Surrogate-model predictions

Compound & Method & Remark & Work of separation W$_{sep}$ [J/m²] \\
\hline
AgMg(110) on Ga2O3(11−20) (corundum structure) & surrogate r²SCAN+rVV10 & this method failed a lab check: a work of adhesion's change between two substrates & 1.6 \\
Pm-3m LuPd(111) on P63/mmc Re(0001) & surrogate r²SCAN+rVV10 & - & 3.34 \\
Fm-3m HoN(100) on P42/mnm MgSb2O6(100) & surrogate r²SCAN+rVV10 & - & 1.44 \\
film of iridium (110) on iron diphosphide (010) & surrogate r²SCAN+rVV10 & this method failed a lab check: work of separation & 4.17 \\
film of titanium aluminide (101) on cesium lead fluoride (100) & surrogate r²SCAN+rVV10 & this method failed a lab check: work of separation & 1.13 \\
I4/mcm CoSn2(101) on R-3c NdAlO3(11-20) & surrogate r²SCAN+rVV10 & this method failed a lab check: work of separation & 0.73 \\
sodium (110) in contact with Pt-ended PtCoO$_2$ (0001) & surrogate r²SCAN+rVV10 & this method has passed no lab check, and failed one on pairs that react & 2.32 \\
film of NaInS$_2$ (10$\bar{1}$4) on palladium disulfide (001) & surrogate r²SCAN+rVV10 & - & 0.46 \\
film of TbZn (100) on BaAg$_2$ (011) & surrogate r²SCAN+rVV10 & - & 1.67 \\
P21/m NbSe3(001) on F-43m InP(110) & surrogate r²SCAN+rVV10 & this method failed a lab check: work of separation & 0.53 \\
film of silver bromide (110) on Ba$_3$P$_4$ (010) & surrogate r²SCAN+rVV10 & - & 1.13 \\
film of vanadium (110) on lanthanum yttrium oxide (001) & surrogate r²SCAN+rVV10 & this method failed a lab check: work of separation & 2.47 \\
film of rubidium hexachlorostannate (111) on CaZn$_2$P$_2$ (0001) & surrogate r²SCAN+rVV10 & - & 0.34 \\
film of chromium disilicide (10$\bar{1}$0) on yttrium fluoride (010) & surrogate r²SCAN+rVV10 & - & 0.87 \\
film of RbSmS$_2$ (10$\bar{1}$1) on rubidium oxide (110) & surrogate r²SCAN+rVV10 & - & 0.7 \\
film of lead (110) on magnesium silicon nitride (010) & surrogate r²SCAN+rVV10 & this method failed a lab check: work of separation & 0.78 \\